Machine-learning estimates, not calculations

compound	theory	work of interfacial separation [J/m²]
Pm-3m YZn(111) on Fm-3m Rh(111)	estimated r²SCAN+rVV10	4.1